Estimated by a model fitted to DFT

Pm-3m HoRh(110) on P21/c MoO2(10-1) by estimated r²SCAN+rVV10 → work per unit area to separate the interface into two free surfaces 2.85 J m-2
MgAu(111) (Pm3̄m)/MgGeP₂(110) (I4̄2d) interface by estimated r²SCAN+rVV10 (remark: this method failed a lab check: work of separation) → work per unit area to separate the interface into two free surfaces 1.38 J m-2
Cmcm CrB(010) on P4/mmm Ba2Nb5O9(001) by estimated r²SCAN+rVV10 → work per unit area to separate the interface into two free surfaces 4.23 J m-2
Na(100) (Im3̄m)/TiAl(001) (P4/mmm) interface by estimated r²SCAN+rVV10 → work per unit area to separate the interface into two free surfaces 1.06 J m-2
MoSi₂(101) (I4/mmm)/YGe(010) (Cmcm) interface by estimated r²SCAN+rVV10 → work per unit area to separate the interface into two free surfaces 2.75 J m-2
Fe(100) (Im3̄m)/NaCl(100) (Fm3̄m) interface by estimated r²SCAN+rVV10 (remark: this method failed a lab check: work of separation) → work per unit area to separate the interface into two free surfaces 0.33 J m-2
CuZn(110) on W2B(101) (CuAl2 structure) by estimated r²SCAN+rVV10 (remark: this method has passed no lab check, and failed one on pairs that react) → reversible work per unit area to separate the interface into two free surfaces 3.7 J m-2
Al(100) (Fm3̄m)/La₂O₂Se(0001) (P3̄m1) interface by estimated r²SCAN+rVV10 (remark: this method failed a lab check: work of separation) → work per unit area to separate the interface into two free surfaces 0.96 J m-2